Approximate values from a learned model for known or invented materials (not simulated directly):

Formula, Symmetry, Case, Method, Remark, Result
hexagonal Co(10-10) deposited on hexagonal CdSe(11-20), -, -, ML-r2SCAN+rVV10, -, shortest distance across 2.39 Å
HfTa2Ga, I4/mcm, -, ML-r²SCAN, -, absorption of a small sphere in water (400 to 700 nm) 13.5 μm²/μm³
AgIrO6, C2, at 300 K, ML-r2SCAN+rVV10, -, heat capacity weighted anharmonic linewidth percent of frequency 3.33
orthorhombic PtPd5Y6, "Cmmm, No. 65", -, ML-r²SCAN, -, states at the Fermi level 0.593 per eV per atom
K2RbRhF6, Fm-3m, -, ML-r2SCAN shifted to the HSE06 gap, -, refractive index at long wavelengths 1.479
V2Rh6Ir, C2/m, -, ML-r²SCAN, -, interband ε2 (1 eV) 92
tetragonal NbFr2OF5(103) surface, "I4mm, No. 107", from the bulk band edges, ML-r2SCAN+rVV10, -, electron affinity 2.26 eV
orthorhombic InBa2SbS5, "Pnma, No. 62", -, ML-r2SCAN and r2SCAN+rVV10, -, highest polar longitudinal frequency 359 cm-1
monoclinic AlLiGe2Se8, "C2/m, No. 12", "aluminum vacancy, growth conditions most conducive to defect formation", ML-r2SCAN with HSE06 band edges, further charges may be stable, formation energy with Fermi level at valence band top (charge +2) 1.26 eV
trigonal ZrHfNi2O6, "P3m1, No. 156", -, ML-r2SCAN+rVV10, -, density 7.14 g/cm³
C38H38O2, P-1, -, ML-r2SCAN+rVV10 shifted to the HSE06 gap, -, Abbe number 12.2
hexagonal ZrGeAs, "P-62m, No. 189", -, ML-r²SCAN, -, widest phonon gap 0 cm-1